Machine-learning estimates for known or invented materials.

orthorhombic BeHgS2 (Pna2_1, orthorhombic), native S interstitial (S_i), at the chemical potential limit most favorable to the defect / ML-r2SCAN with HSE06 band edges (remark: further charges may be stable) / midgap formation energy: 2.06 eV
hexagonal BS (P6_3/mmc, hexagonal), Br atom occupying a S lattice site (Br_S), at the chemical potential limit most favorable to the defect / ML-r2SCAN+rVV10 with HSE06 band edges (remark: further charges may be stable) / midgap formation energy: 3.14 eV
tetragonal AlIn2CuS4 (I-42m, tetragonal), antisite Cu on the In sublattice (Cu_In) / ML-DD-RSH-CAM (remark: further charges may be stable) / (+/0) CTL above the VBM: 0.39 eV
glassy aluminum scandium oxynitride (Sc/(Al+Sc) = 0.11, N/(N+O) = 0.32) / ML-r²SCAN (remark: a learned potential made the glass) / formation energy: -2.51 eV per atom
orthorhombic Ni3Nb2S8 (Pbam, orthorhombic), native Ni interstitial (Ni_i) / ML-r2SCAN with HSE06 band edges (remark: further charges may be stable) / (+/0) CTL above the VBM: 0.78 eV
glassy hafnium barium lanthanum aluminum oxynitride (Ba/(Hf+Ba+La+Al) = 0.22, Al/(Hf+Ba+La+Al) = 0.06, La/(Hf+Ba+La+Al) = 0.05, N/(N+O) = 0.17) / ML-r2SCAN+rVV10 (remark: a learned potential made the glass) / formation energy: -3.24 eV per atom
triclinic CdPt5Sc6 (11-3) surface (P-1, triclinic) / ML-r²SCAN / E_vac − E_F: 3.68 eV
triclinic WGd6O12 (P1, triclinic) / ML-HSE06 (remark: without LO-TO splitting) / highest optical phonon frequency at Γ: 797 1/cm
orthorhombic Zn6ZrHf2O12 (010) surface (Pnnm, orthorhombic), from the bulk band edges / ML-r²SCAN / ionization potential: 6.33 eV
orthorhombic Ti4LaBa2TlO12 (Amm2, orthorhombic) / ML-r²SCAN / effective mass of electrons: 0.97 mₑ
I-43d Th3P4(110) on F-43m ZnTe(110) / ML-r2SCAN+rVV10 with HSE06 band edges / band offset VBM(Th3P4) − VBM(ZnTe): 0.13 eV
amorphous SiO2/HfO2 with an oxide layer of 50% Ag and 50% Ba / ML-r²SCAN (remark: a learned potential made the glass; this method failed a lab check; the HfO2 is largely crystalline) / threshold-voltage change (ΔV_TH): -1.222 V
tetragonal AuPdIrAlHf2 (I4/mmm, tetragonal) / ML-r²SCAN / bulk modulus B: 179 GPa
GaSb/In0.25Al0.6875Ga0.0625As0.9375P0.0625 interface on GaAs(001) / ML-HSE06 + SOC (remark: this method failed a lab check) / band offset CBM(In0.25Al0.6875Ga0.0625As0.9375P0.0625) − CBM(GaSb): 0.04 eV
cubic V2HfO7 (Pa-3, cubic), antisite vanadium on the Hf sublattice / ML-DD-RSH-CAM (remark: further charges may be stable) / (+/0) CTL above the VBM: 2.04 eV
SrxPb1−xSnO3 (x = 0.5)/SrZrO3 interface on SrSnO3(001) / an ML model of a dielectric-dependent hybrid + SOC (remark: this method failed a lab check) / band offset VBM(Sr0.5Pb0.5SnO3) − VBM(SrZrO3): 0.98 eV
InxGa1−xP (x = 0.5)/Al0.0625Ga0.9375As0.3125Sb0.6875 interface on InP(001) / ML-HSE06 + SOC (remark: this method failed a lab check) / band offset VBM(In0.5Ga0.5P) − VBM(Al0.0625Ga0.9375As0.3125Sb0.6875): -0.81 eV
Ge4As2Te7 (0001) on a SrCuAs (10-10) substrate / ML-r2SCAN+rVV10 with HSE06 band edges / band offset VBM(Ge4As2Te7) − VBM(SrCuAs): -0.38 eV
Pd3Ti on amorphous HfO2 with 7 O/nm² between them / ML-r²SCAN (remark: a learned potential made the glass) / unrelaxed interfacial separation energy per unit area: 3.94 J/m²
cuspidine-type Al2Gd4O9, Si atom occupying an Al lattice site (Si_Al), at the chemical potential limit most favorable to the defect / ML-r2SCAN with HSE06 band edges (remark: further charges may be stable) / midgap formation energy: -1.26 eV
CuAu (101)/SrO (001) (rock salt structure) interface / ML-r2SCAN+rVV10 (remark: this method failed a lab check) / W_sep: 0.89 J/m²
tetragonal Ag3Ga4RbSe4S4 (P-4m2, tetragonal), 300 K / ML-r2SCAN+rVV10 / phonon thermal conductivity of the isotopically pure crystal: 0.77 W/m-K
amorphous Al59As41 oxynitride with 39% N / ML-r²SCAN (remark: a learned potential made the glass) / predicted energy gap including band tails: 2.70 eV
monoclinic Fe11O17 (C2/c, monoclinic) / ML-r2SCAN+U (remark: without LO-TO splitting) / highest optical phonon frequency at Γ: 712 1/cm
Ba2FeAl3O8 (P21), at 300 K / ML-r2SCAN+U / phonon thermal conductivity of the isotopically pure crystal: 2.24 W/m-K
rhombohedral AlBe3CuO5 (R3m, rhombohedral), N atom occupying an O lattice site (N_O) / ML-HSE06 (remark: further charges may be stable) / (0/-) CTL above the VBM: 0.78 eV
trigonal PtIr2 (0001) surface (P-3m1, trigonal) / ML-r²SCAN / surface energy per unit area: 1.95 J/m²
Zr2Cu on diamond (110) / ML-r2SCAN with HSE06 band edges (remark: this method failed a lab check) / electron Schottky barrier: 4.36 eV
rhombohedral PaNaO3 (R3c, rhombohedral) / ML-r²SCAN / effective mass of electrons: 18.2 mₑ
AgGaSe2 (I-42d), Si on Ga's site / ML-r2SCAN+rVV10 with HSE06 band edges (remark: further charges may be stable) / (+/0) CTL above the VBM: 1.41 eV
K0.5Ag0.5Ta0.75Nb0.25O3/LaGa0.25Sc0.75O3 on PrScO3(001) / an ML model of a dielectric-dependent hybrid + SOC (remark: this method failed a lab check) / band offset VBM(K0.5Ag0.5Ta0.75Nb0.25O3) − VBM(LaGa0.25Sc0.75O3): 0.30 eV
orthorhombic Nb16SnBa7O48 (Fmm2, orthorhombic) / ML-GW (G0W0@r2SCAN) / predicted energy band gap: 3.39 eV